Read every value below as a machine-learned estimate of what the stated method would give, not as a calculation or measurement. Some random noise has been added.

If you need the segregation energy (dopant energy at the best interface site minus that inside the semiconductor) for the a-Ho0.7Si0.3O1.41N0.16/germanium (100) heterointerface hosting substitutional Se on the Ge site (remark: an idealized interface; a learned potential made the glass), ML-predicted r²SCAN gives -1.26 eV.
What does ML-predicted r²SCAN give for the interfacial segregation energy (energy at the preferred interface site, taking the semiconductor interior as zero) of In at a site normally held by Si at the interface of SiGe (100) with an overlayer of manganese monosilicide (remark: an idealized interface)? -1.2 eV.
Applied to substitutional Sn at the junction of scandium monogermanide (CrB type) and silicon (110) (remark: an idealized interface), ML-predicted r²SCAN gives the interfacial dopant segregation energy as -0.5 eV.
For the Bi_Ge substitutional defect at the buried interface of Lu3Si5-covered germanium (110) (remark: an idealized interface), ML-predicted r²SCAN gives the bulk-to-interface segregation energy as -0.88 eV.
Estimated minimum segregation energy (interface minus semiconductor interior, at the most favourable site) for substitutional B where Rh2Sb meets silicon (100) (remark: an idealized interface) (ML-predicted r²SCAN): -0.7 eV.
Property: segregation energy (energy change on moving the dopant from inside the semiconductor to its most stable interface site); system: the Li_i defect at the boundary between silicon (110) and a film of Zr5Ge3 (remark: an idealized interface); ML-predicted r²SCAN value: about -0.2 eV.
If you need the best-site segregation energy for a single Cu interstitial at the buried interface of antimony-covered SiGe (110) (remark: an idealized interface), ML-predicted r²SCAN gives -0.97 eV.
Density functional theory with ML-predicted r²SCAN puts the segregation energy per dopant atom for the Ta_i defect at the interface of calcium on germanium (100) (remark: an idealized interface) at -3.2 eV.
The ML-predicted r²SCAN dopant segregation energy (best interface site relative to the semiconductor interior, negative if the interface is preferred) for C substituting for Ge at the boundary between germanium (100) and a film of a-Ga2O3 (remark: an idealized interface; a learned potential made the glass) is about -0.8 eV.
Turning to an interface between V3Ge and SiGe (110) containing the As-on-Si substitution (remark: an idealized interface), the ML-predicted r²SCAN segregation energy per dopant atom amounts to about -0.8 eV.
For the molybdenum/SiGe (100) heterointerface hosting a substitutional N atom (remark: an idealized interface), the segregation energy (final minus initial energy as the dopant leaves the semiconductor interior for the best interface site) at the ML-predicted r²SCAN level of theory is -2.9 eV.
